Machine-learning estimates, not calculations

Within ML-predicted r²SCAN, Br diffusing interstitially in corundum aluminum(III) oxide (+3 charge state) is found to have a migration barrier of 2.66 eV.
Within ML-estimated r²SCAN, the Cu–vacancy pair moving on the C sublattice in 3C-carborundum (-1 charge state) is found to have a migration barrier of 5.1 eV.
A Sr_Hf-Se_O pair in m-hafnium(IV) oxide was studied in surrogate HSE (remark: shallow levels aren't counted), where its (+2/+4) transition level above the valence band equals 1.28 eV.
Within estimated HSE, a W_Zr-Mo_Zr pair in monoclinic zirconium(IV) oxide in P2_1/c (remark: shallow levels aren't counted) is found to have a (+2/+3) triple donor level below the conduction band of 2.51 eV.